Surrogate-model predictions

crystal, functional, work of separation W_sep [J/m^2]
Fdd2 PtF4(010) on R-3m B6O(0001), surrogate r2SCAN+rVV10, 5.4